Surrogate-model predictions

At the ML-estimated r2SCAN+rVV10 level, P6/mmm LaGa2(10-12) on Im-3m Na(110) shows an ideal work of separation of 1.16 J/m2.

According to ML-estimated r2SCAN+rVV10, P4/nmm NdOCl(001) on P42/mnm GeO2(100) has an ideal work of separation of 0.35 J/m2.

According to ML-estimated r2SCAN+rVV10, LaRh (001) [Cmcm] on SnSe2 (0001) [P-3m1] (remark: this method failed a lab check: work of separation) has an ideal work of separation of 2.37 J/m2.

According to ML-estimated r2SCAN+rVV10, Cd(0001) on NaCl(001) (rock salt structure) (remark: this method failed a lab check: a work of adhesion's change between two substrates) has an ideal work of separation of 0.29 J/m2.

At the ML-estimated r2SCAN+rVV10 level, Ru (10-10) [P63/mmc] on CoSn (10-10) [P6/mmm] shows an ideal work of separation of 4.77 J/m2.

According to ML-estimated r2SCAN+rVV10, PdGa (111) [P213] on SrGa2Te4 (010) [Cccm] (remark: this method failed a lab check: work of separation) has an ideal work of separation of 1.11 J/m2.

At the ML-estimated r2SCAN+rVV10 level, Ni(111) on SrVO3(110) (cubic perovskite structure) (remark: this method has passed no lab check, and failed one on pairs that react) shows an ideal work of separation of 1.48 J/m2.

At the ML-estimated r2SCAN+rVV10 level, CuAl2 (211) [I4/mcm] on Pt3Si (110) [C2/m] shows an ideal work of separation of 3.57 J/m2.

According to ML-estimated r2SCAN+rVV10, Ag (001) on anti-CdI2-type Nb2C (0001) (remark: this method has passed no lab check, and failed one on pairs that react) has an ideal work of separation of 3.17 J/m2.

According to ML-estimated r2SCAN+rVV10, RuO2 (100) [P42/mnm] on ZnTe (110) [F-43m] (remark: this method failed a lab check: work of separation) has an ideal work of separation of 0.91 J/m2.

According to ML-estimated r2SCAN+rVV10, Co (111) [Fm-3m] on NiB (010) [Cmcm] has an ideal work of separation of 3.78 J/m2.

At the ML-estimated r2SCAN+rVV10 level, Sb2Te (0001) [P-3m1] on VIr3 (110) [Pm-3m] shows an ideal work of separation of 2.63 J/m2.

According to ML-estimated r2SCAN+rVV10, Rb2S3 (110) [Cmc21] on Sb2Te3 (0001) [R-3m] has an ideal work of separation of 0.24 J/m2.

According to ML-estimated r2SCAN+rVV10, Ru (0001) [P63/mmc] on Sc2C (10-10) [P-3m1] has an ideal work of separation of 3.25 J/m2.

According to ML-estimated r2SCAN+rVV10, V3Ge (110) [Pm-3n] on LaLuO3 (100) [Pnma] (remark: this method failed a lab check: work of separation) has an ideal work of separation of 2.23 J/m2.

At the ML-estimated r2SCAN+rVV10 level, NbAu2 (10-10) [P6/mmm] on BeS (111)A [F-43m] (remark: this method failed a lab check: work of separation) shows an ideal work of separation of 2.06 J/m2.